These calculated values have been blurred a little, so none is exact

Within approximate HSE06, N in place of one O atom next to Ti in place of one Hf atom in monoclinic HfO2 (remark: the host may rearrange around N_O–Ti_Hf(+5)) is found to have a +5/+3 level, VBM-referenced of 0.62 eV. Within approximate HSE06, Al on Si's site next to a vacancy of Si in 4H-SiC (space group P63mc) (remark: Al_Si–v_Si(-1) can rearrange into a lower defect; Al_Si–v_Si can rearrange into a lower defect) is found to have a -1/-2 level relative to the VBM of 1.53 eV.